Estimated by a model fitted to DFT

Q: What does surrogate HSE06 give for C substituting for N and the Ti-on-B substitution on neighbouring sites in bulk hexagonal BN (remark: shallow levels aren't counted)?
A: The E(0/-1) − E_VBM is 4.53 eV.

Q: What does ML-predicted HSE06 give for the Ga vacancy paired with one Ag atom in place of a host Zn atom at nearest-neighbour distance in crystalline InGaZnO4, with Ga and Zn ordered in rows (remark: shallow levels aren't counted)?
A: The transition level above valence band (0/-1) is 1.52 eV.

Q: What does ML-predicted HSE06 give for boron on the silicon site paired with a fluorine atom at an interstitial site in 4H-SiC (remark: shallow levels aren't counted)?
A: The 0/-2 charge-state transition energy above the VBM is 2.16 eV.

Q: What does ML-predicted HSE06 give for a nearest-neighbor pair of substitutional Sr on the Zn sublattice and Nb in place of one Zn atom in wurtzite ZnO (remark: shallow levels aren't counted)?
A: The +3/+2 charge-state transition energy above the VBM is 1.55 eV.

Q: What does ML-estimated HSE06 give for a Sc_Zr substitution beside Ba in place of one Zr atom in monoclinic ZrO2 in P21/c (remark: shallow levels aren't counted)?
A: The transition level above valence band (-1/-3) is 2.02 eV.

Q: What does surrogate HSE06 give for a complex of substitutional Al on the Hf sublattice and a Li_Hf substitution in monoclinic HfO2 in P21/c (remark: shallow levels aren't counted)?
A: The thermodynamic charge transition level (0/-1) from the valence band is 1.16 eV.

Task: estimate the ML-estimated HSE06 result for the Be_Si-C_Si pair in α-quartz SiO2 in P3221 (remark: shallow levels aren't counted).
Answer: thermodynamic charge transition level (+1/0) from the valence band 0.98 eV

Q: What does ML-estimated HSE06 give for Se on the O site paired with a F interstitial in rhombohedral LaAlO3 in R-3c (remark: shallow levels aren't counted)?
A: The +2/+1 ionization level above the VBM is 1.05 eV.

Task: estimate the ML-predicted HSE06 result for a Hf_In substitution paired with Sc at an In site in cubic In2O3 (remark: shallow levels aren't counted).
Answer: energy of the +2/+1 transition above the valence band top 0.09 eV

Q: What does ML-estimated HSE06 give for the nearest-neighbour pair of the Ba_Ti substitutional defect and Cu at an interstitial site in tetragonal SrTiO3 (remark: shallow levels aren't counted)?
A: The thermodynamic +2/+1 level above the valence band is 1.19 eV.

Q: What does ML-estimated HSE06 give for a single Al atom replacing Ga directly beside an extra Be atom between lattice sites in monoclinic Ga2O3 (remark: shallow levels aren't counted)?
A: The transition level above valence band (+2/0) is 4.08 eV.

Q: What does estimated HSE06 give for a complex of a Si atom occupying a Ge site and interstitial Ge in Ge-I (remark: shallow levels aren't counted)?
A: The location of ε(+2/0) above the valence band edge is 0.36 eV.